Surrogate-model predictions

ML-predicted HSE06 gives Ti on the Hf sublattice paired with the Ta-on-Hf substitution at nearest-neighbour distance in baddeleyite-type HfO2 a fixed-charge binding energy for Ta_Hf(+1) + Ti_Hf(+1) → Ta_Hf–Ti_Hf(+2) of -0.12 eV. ML-HSE06 gives a Sn_Si substitution beside substitutional sodium on the silicon sublattice in low quartz (SiO2) a binding energy of the -3 complex of 0.23 eV. surrogate HSE06 gives a V_Sb vacancy beside a La_Ga substitution in zinc-blende GaSb a binding energy with pair and constituents neutral of 0.97 eV. estimated HSE06 gives Si on Sn's site next to a vacancy of Sn in α-SnO (P4/nmm) a binding energy (positive if they attract) (Si_Sn(0) + v_Sn(-2) → Si_Sn–v_Sn(-2)) of 0.19 eV. surrogate HSE06 gives C occupying one S site adjacent to Hf at a site normally held by W in tungstenite (WS2) (P63/mmc) a binding energy of the neutral pair of 0.51 eV. ML-predicted HSE06 predicts that Ge on Hf's site next to Mn on Si's site in hafnon (HfSiO4) has a binding energy of the pair in charge state +3 of 0.34 eV. surrogate HSE06 gives a nearest-neighbor pair of a Na_i interstitial and a Cl interstitial in C (Fd-3m) a binding energy of the neutral pair of 3.03 eV. surrogate HSE06 gives Ga on O's site next to P on Al's site in corundum (Al2O3) a charge-conserving binding energy for Ga_O(+1) + P_Al(+2) → Ga_O–P_Al(+3) of 0.69 eV. ML-estimated HSE06 predicts that the nearest-neighbour configuration of the C-on-Ge substitution and a single Zn atom replacing Ge in germanium has a binding energy (Fermi level at the conduction band's bottom) of 0.4 eV. ML-HSE06 predicts that a complex of substitutional As on the N sublattice and N at an Al site in wurtzite AlN has a defect-pair binding energy for As_N(+1) + N_Al(+1) → As_N–N_Al(+2) of 2.72 eV. surrogate HSE06 gives P occupying one As site in the first coordination shell of Sn substituting for Ga in zinc-blende GaAs a neutral-state association energy of 0.01 eV. ML-estimated HSE06 gives the 1NN complex of the In_C substitutional defect with Pt substituting for C in 4H-SiC a reaction energy gain for In_C(-1) + Pt_C(0) → In_C–Pt_C(-1) of 0.69 eV.